Surrogate-model predictions

Crystal	Method	Remark	Work of separation [J/m²]
Au (111)/Ti (10-10)	ML-r²SCAN+rVV10	-	4.05
Ti2AlN (0001)/Er (0001)	ML-r²SCAN+rVV10	-	3.31
bcc W (100)/V3Ge (100)	ML-r²SCAN+rVV10	-	5.44
ZrS2 (0001)/WS2 (0001)	ML-r²SCAN+rVV10	-	0.28
Th3P4 (110)/Mg2Si (110)	ML-r²SCAN+rVV10	-	1.51
Al3Sc (111) on a NbN (110) substrate	ML-r²SCAN+rVV10	this method has passed no lab check, and failed one on pairs that react	3.09
ScPt (111)/CoSn (10-10)	ML-r²SCAN+rVV10	-	3.02
Pm-3m MgPd(111) on P63/mmc ZrNi3(0001)	ML-r²SCAN+rVV10	-	3.15
Zr2Se (010)/Sc3InN (111)	ML-r²SCAN+rVV10	-	2.44
Pm-3n V3Sn(100) on R-3m MgCN2(01-12)	ML-r²SCAN+rVV10	this method failed a lab check: work of separation	1.21
P6422 TaSi2(0001) on P63/mcm Zr5Al3C(0001)	ML-r²SCAN+rVV10	-	3.77
NbB2 (0001)/Cu (111)	ML-r²SCAN+rVV10	-	4.25
Ta3S2 (010)/LaPt2 (110)	ML-r²SCAN+rVV10	-	1.7
HfTe3 (001)/Ta3S2 (010)	ML-r²SCAN+rVV10	-	0.31
Sr3V2O8 (01-12)/LiBr (100)	ML-r²SCAN+rVV10	-	0.66
Ir (001) on a ZrSi (111) substrate	ML-r²SCAN+rVV10	this method has passed no lab check, and failed one on pairs that react	5.02
Mo (110)/TbZn (111)	ML-r²SCAN+rVV10	-	3.48
P4/mbm Hf3Si2(100) on P-4m2 Si3Ge(112) [diamond structure (110)]	ML-r²SCAN+rVV10	this method failed a lab check: work of separation	3.18
R-3 ZnTiO3(0001) on F-43m BN(111)B	ML-r²SCAN+rVV10	-	2.68
Pa (110)/ZrW2 (110)	ML-r²SCAN+rVV10	-	4.49
Cr2AlC (0001)/Fe (110)	ML-r²SCAN+rVV10	-	5.73
P63/mmc Be(10-11) on P63/mmc Sr(10-10)	ML-r²SCAN+rVV10	-	1.75
Pb (001) on a KCl (110) substrate	ML-r²SCAN+rVV10	this method failed a lab check: a work of adhesion's change between two substrates	0.28
CrO2 (110)/GaS (0001)	ML-r²SCAN+rVV10	this method failed a lab check: work of separation	0.48
Fm-3m Ca(110) on I-42d CuAlSe2(101)	ML-r²SCAN+rVV10	this method failed a lab check: work of separation	1.64
CuTe (001)/tetragonal YSi2 (101)	ML-r²SCAN+rVV10	-	0.89
Ni3P (100)/LaNi2 (111)	ML-r²SCAN+rVV10	-	3.02
TaVO5 (100)/BaPdS2 (010)	ML-r²SCAN+rVV10	-	0.55
Y2C (10-14)/Pt (111)	ML-r²SCAN+rVV10	-	4.02
ScB12 (110)/GaP (110)	ML-r²SCAN+rVV10	this method failed a lab check: work of separation	2.47
ZnTe (100)/SiSe2 (010)	ML-r²SCAN+rVV10	-	0.36
FeNi3 (100)/CaSO4 (010)	ML-r²SCAN+rVV10	this method failed a lab check: work of separation	0.61